Estimates from a network trained on simulations for possibly hypothetical materials.

Task: estimate the ML-r2SCAN result for the H impurity in Cu at T = 500 K.
Answer: GB segregation free energy -0.2 eV

Q: What does ML-r2SCAN give for As in Ta at 700 K?
A: The GB segregation free energy is -1.4 eV.

Task: estimate the ML-r2SCAN result for the I impurity in Ir at T = 750 K.
Answer: GB segregation free energy -1.8 eV

Q: What does ML-r2SCAN give for the Ir impurity in Ni at T = 400 K?
A: The GB segregation free energy is -0.2 eV.

Q: What does ML-r2SCAN give for the Zn impurity in Ag at T = 750 K?
A: The GB segregation free energy is -0.1 eV.

Task: estimate the ML-r2SCAN result for the O impurity in Al at T = 750 K.
Answer: GB segregation free energy -0.3 eV

Task: estimate the ML-r2SCAN result for the La impurity in Ni at T = 700 K.
Answer: GB segregation free energy -2.2 eV

Task: estimate the ML-r2SCAN result for the Tc impurity in Ag at T = 450 K.
Answer: GB segregation free energy 0.0 eV